Neural-network predictions (not first-principles results)

Compound, Symmetry, Case, Functional, Remark, Result
AgVO(AsO₄), P2₁/c, -, ML-HSE06, -, estimated band gap E_g 2.78 eV
CH4Cu2F5·CH3, Cc, (010) surface, ML-r2SCAN+rVV10, -, VBM depth below vacuum 6.22 eV
Na2TiOSe2, C2/m, -, ML-r2SCAN+rVV10, -, conduction-band effective mass 3.7 m_0
β-In₀.₅Al₁.₅O₃/β-Ga₀.₇₅Al₁.₂₅O₃ on β-Al₀.₅Ga₁.₅O₃(001), -, -, an ML model of a dielectric-dependent hybrid+SOC, this method failed a lab check, VBO (first layer − the second layer) 0.03 eV
Sc₄Pd₂AuZn, R3̄m, -, ML-r²SCAN, -, bulk modulus B 109 GPa
YZnAsO, P4/nmm, interstitial potassium atom (Kᵢ), "an ML model of the study of a defect (r2SCAN, against HSE06's band edges)", further charges may be stable, "defect formation energy E_f (E_F at midgap, most favorable chemical potentials) 4.42 eV"
Zr₂Ti₂Zn₂Au₂NO, P2₁/m, -, ML-r²SCAN, -, estimated band gap E_g 0.00 eV
C8H14O6, P21, at 300 K, ML-r²SCAN, -, lattice thermal conductivity κ_pure of isotopically pure material 1.62 W m-1 K-1